Note: every value here is a machine-learned estimate of the named method's result; none was calculated or measured. Some random noise has been added.

For Co(0001) on WSi₂(001) with Cl at 0.42 monolayer coverage where the two meet (remark: this method has passed no lab check, and failed one on pairs that react), the ML-r²SCAN+rVV10 relaxed work of adhesion is about 0.4 J/m².
For Li(110) on ZnO(10-10) with 6.0 atoms of Cr per square nanometre where the two meet (remark: not checked against measurements), we find the ML-r2SCAN relaxed work of separation (cost per unit area of detaching the film, with the impurity on the more favourable face) to be about 1.9 J/m².
Turning to YAlO₃(100) covered first with S at 5.3 atoms per nm² and then with In(101) (remark: this method failed a lab check: a work of adhesion's change between two substrates), the ML-r²SCAN+rVV10 separation energy per unit area (after relaxation, impurity kept on the side that minimizes the energy) amounts to 1.05 J/m².
ML-r²SCAN+rVV10 puts the relaxed work of separation (cost per unit area of detaching the film, with the impurity on the more favourable face) for Cd(0001) deposited over N at a dose of 2.6e14 cm^-2 on polar orthorhombic hafnia-type ZrO₂(100) (remark: this method failed a lab check: a work of adhesion's change between two substrates) at 0.8 J/m².
For an overlayer of Cu(001) on Ta₃N₅(110) with Cl at 1/2 monolayer coverage at the buried interface (remark: this method failed its lab check), the ML-r²SCAN+rVV10 impurity-modified work of separation is about 0.3 J/m².
For a system consisting of a layer of Ru(0001) on a substrate of B-ended HfB₂(0001) with 5.0e14 Cl atoms per square centimetre sandwiched between them (remark: this method has passed no lab check, and failed one on pairs that react), the ML-r²SCAN+rVV10 impurity-modified work of separation is 0.6 J/m².
Method: ML-r2SCAN; property: work of separation; structure: a layer of Ag(111) on a substrate of α-cristobalite-type SiO₂(001) with Zr at a dose of 5.6e14 cm^-2 sandwiched between them (remark: not checked against measurements); value: 1.54 J/m².
Note on the Fe(110)-on-CaO(001) interface carrying an amount of C equivalent to 3/4 ML (remark: this method failed a lab check: a work of adhesion's change between two substrates): relaxed work of separation (impurity left on the energetically preferred surface) with ML-r²SCAN+rVV10 is about 0.7 J/m².
Within ML-r²SCAN+rVV10, the relaxed work of separation (impurity left on the energetically preferred surface) for Pd(111) on Mo₂C(101) with 7.1 C atoms per square nanometre where the two meet (remark: this method has passed no lab check, and failed one on pairs that react) comes to about 2.61 J/m².
